Learned estimates of DFT results for real and hypothetical materials (not first-principles results)

With ML-r2SCAN, we obtain for non-crystalline Al0.57B0.22Si0.13Mg0.08O0.894N0.421 (remark: a learned potential made the glass) a static dielectric constant of 7.9.

With ML-r2SCAN, we obtain for In2ZrS5 (Pnma) (at 300 K) an isotopically pure lattice thermal conductivity of 1.61 W/(m K).